Estimates from a network trained on simulations for materials that may not exist (not calculations)

Q: What does ML-r²SCAN give for monoclinic Y5Os2O12 in C2/m?
A: The compression modulus is 171 GPa.

Q: What does ML-r2SCAN+rVV10 give for glassy As-Ga-Ge (38 at.% Ga and 15 at.% Ge, balance As) (remark: a learned potential made the glass)?
A: The ΔEf is -0.14 eV per atom.

Task: estimate the ML-r²SCAN result for a (3 1 1)-oriented surface of orthorhombic Ti5Al2S in Fmmm.
Answer: E_vac − EF 3.96 eV

Task: estimate the ML-r2SCAN+rVV10 result for monoclinic Cu2CrSe3 in C2/m.
Answer: shear modulus of elasticity 24.9 GPa

Q: What does ML-r2SCAN with HSE06's shift give for glassy SiZrON (30 at.% Si, 10 at.% Zr, 20.4 at.% O and 39.6 at.% N) (remark: a learned potential made the glass; this method failed a lab check)?
A: The predicted band gap energy by the Tauc method is 3.58 eV.

Q: What does ML-r²SCAN give for the (001) surface of Li2CaMgAl2N4 in P-1?
A: The ionization energy is 3.40 eV.

Q: What does ML-r2SCAN+rVV10 give for triclinic C14H24Cu2O18 in P-1?
A: The CBM effective mass is 16.2 m₀.

Q: What does ML-r²SCAN give for non-crystalline Co-Fe-B (10 at.% Fe and 5 at.% B, balance Co) (remark: a learned potential made the glass)?
A: The ΔEf is 0.09 eV per atom.

Task: estimate the ML model of a dielectric-dependent hybrid with spin–orbit coupling result for La0.5Y0.5Ga0.5Lu0.5O3/SrHfO3 on KTaO3(001) (remark: this method failed a lab check).
Answer: conduction band offset (SrHfO3 relative to La0.5Y0.5Ga0.5Lu0.5O3) -0.87 eV

Task: estimate the ML model of a dielectric-dependent hybrid with spin–orbit coupling result for BiScO3/SrSn0.5Ti0.5O3 on a (001) Ba0.5Sr0.5Hf0.75Sn0.25O3 substrate (remark: this method failed a lab check).
Answer: valence band offset (BiScO3 relative to SrSn0.5Ti0.5O3) 0.83 eV

Q: What does ML-r2SCAN+rVV10 with HSE06 band edges give for a S antisite on the Sb site in samsonite (Ag4MnSb2S6) (defect formation energy minimized over growth conditions) (remark: further charges may be stable)?
A: The formation energy (EF = Eg/2) is 1.47 eV.

Q: What does ML-r2SCANh give for HfGeO4 in Cmmm (remark: without LO-TO splitting)?
A: The ω_max(Γ) is 819 cm-1.

Task: estimate the ML-r²SCAN result for LaYSc6 in P-6m2.
Answer: predicted band gap 0.00 eV

Task: estimate the ML-r²SCAN result for orthorhombic RhGa2 in Cmce (remark: without LO-TO splitting).
Answer: ω_max(Γ) 254 cm-1

Q: What does ML-r2SCAN+rVV10 give for monoclinic Mn2HfSe4 in C2/c?
A: The mh* is 0.70 m₀.

Q: What does ML-r²SCAN give for monoclinic Ca4Sn3B3F27 in C2/c?
A: The compression modulus is 29.3 GPa.